Estimated by a model fitted to DFT

1. tetragonal MnAl (001) grown on monoclinic Y$_{2}$Si$_{2}$O$_{7}$ (110): surrogate r²SCAN+rVV10 (remark: this method failed a lab check: work of separation) separation work 1.2 J m⁻²
2. cubic TiN (100) grown on orthorhombic PtGe$_{2}$ (110): surrogate r²SCAN+rVV10 separation work 1.1 J m⁻²
3. Pnma HfSi(210) on P-421m BaSe3(001): surrogate r²SCAN+rVV10 (remark: this method failed a lab check: work of separation) separation work 1.8 J m⁻²
4. hexagonal Ta$_{4}$AlC$_{3}$ (0001) grown on L12 ThRh$_{3}$ (111): surrogate r²SCAN+rVV10 separation work 4.6 J m⁻²
5. tetragonal ZnP$_{2}$ (001) grown on rhombohedral Bi$_{2}$Se$_{3}$ (0001): surrogate r²SCAN+rVV10 separation work 0.4 J m⁻²
6. Fm-3m ThGe(100) on Pna21 BiInO3(110): surrogate r²SCAN+rVV10 (remark: this method failed a lab check: work of separation) separation work 1.3 J m⁻²
7. film of cubic Tl2PtCl6 (111) on cubic K2PdCl6 (111): surrogate r²SCAN+rVV10 separation work 0.3 J m⁻²
8. P63/mcm Nb5N6(0001) on Pm-3m HfRu(111): surrogate r²SCAN+rVV10 separation work 3.5 J m⁻²
9. I41/amd Mo2N(101) on P6/mmm TaB2(10-11): surrogate r²SCAN+rVV10 separation work 3.9 J m⁻²
10. hexagonal Ti (10$\bar{1}$1) grown on loellingite FeAs$_{2}$ (001): surrogate r²SCAN+rVV10 (remark: this method failed a lab check: work of separation) separation work 4.5 J m⁻²
11. Rh(001) on B-ended MgB2(0001) (aluminium diboride structure): surrogate r²SCAN+rVV10 (remark: this method has passed no lab check, and failed one on pairs that react) ideal work of separation (W$_{sep}$) 5.6 J m⁻²
12. tetragonal Co$_{2}$B (101) grown on cubic KMgF$_{3}$ (100): surrogate r²SCAN+rVV10 (remark: this method failed a lab check: work of separation) separation work 0.8 J m⁻²
13. Imm2 Cu2SnTe3(101) on Fd-3m LiZn(111): surrogate r²SCAN+rVV10 separation work 1.4 J m⁻²
14. cubic CdTe (100) grown on sodalite-type Ca$_{4}$Al$_{6}$O$_{13}$ (100): surrogate r²SCAN+rVV10 separation work 0.7 J m⁻²
15. B2 ThTe (110) grown on cubic HfB$_{12}$ (110): surrogate r²SCAN+rVV10 separation work 3.9 J m⁻²
16. tetragonal CoPt (001) grown on cubic AlP (100): surrogate r²SCAN+rVV10 (remark: this method failed a lab check: work of separation) separation work 3.6 J m⁻²
17. cubic YPt$_{3}$ (110) grown on cubic SrPd$_{2}$ (100): surrogate r²SCAN+rVV10 separation work 3 J m⁻²
18. cubic LaSb (100) grown on cubic SrTiO$_{3}$ (110): surrogate r²SCAN+rVV10 (remark: this method failed a lab check: work of separation) separation work 1 J m⁻²
19. Pmc21 ScAlN2(010) [wurtzite (10-10)] on Fm-3m CaF2(111): surrogate r²SCAN+rVV10 separation work 1 J m⁻²
20. I4/mmm CaO2(001) on P42/mnm MgTa2O6(100): surrogate r²SCAN+rVV10 separation work 0.5 J m⁻²
21. α-Ga (100) grown on rhombohedral TlBiTe$_{2}$ (0001): surrogate r²SCAN+rVV10 (remark: this method failed a lab check: work of separation) separation work 0.5 J m⁻²
22. Fm-3m Al(100) on I-42d CuInSe2(110): surrogate r²SCAN+rVV10 (remark: this method failed a lab check: work of separation) separation work 0.8 J m⁻²
23. hexagonal Y$_{5}$Ge$_{3}$ (0001) grown on orthorhombic TiGe$_{2}$ (010): surrogate r²SCAN+rVV10 separation work 2.5 J m⁻²
24. orthorhombic Ge$_{2}$ON$_{2}$ (110) grown on cubic pyrochlore Ca$_{2}$Nb$_{2}$O$_{7}$ (110): surrogate r²SCAN+rVV10 separation work 1 J m⁻²
25. hexagonal close-packed Os (0001) grown on rhombohedral perovskite LaCuO$_{3}$ (11$\bar{2}$0): surrogate r²SCAN+rVV10 separation work 2.9 J m⁻²
26. monoclinic Cu$_{2}$GeS$_{3}$ (010) grown on cubic CdS (110): surrogate r²SCAN+rVV10 separation work 0.5 J m⁻²
27. cubic Rb$_{2}$TeCl$_{6}$ (100) grown on orthorhombic Ba$_{2}$ZnBi$_{2}$ (010): surrogate r²SCAN+rVV10 separation work 0.3 J m⁻²
28. rhombohedral Y$_{2}$C (0001) grown on trigonal Ta$_{2}$C (10$\bar{1}$0): surrogate r²SCAN+rVV10 separation work 4 J m⁻²
29. P42/mnm MgSb2O6(001) on P42/mnm SnO2(100): surrogate r²SCAN+rVV10 separation work 1.4 J m⁻²
30. orthorhombic WTe$_{2}$ (001) grown on orthorhombic Ni$_{2}$Si (001): surrogate r²SCAN+rVV10 separation work 1 J m⁻²
31. orthorhombic TiGe$_{2}$ (010) grown on cubic FeNi$_{3}$ (110): surrogate r²SCAN+rVV10 separation work 3.6 J m⁻²
32. Pm-3m LaSn3(110) on P63/mmc Ru(0001): surrogate r²SCAN+rVV10 separation work 2.7 J m⁻²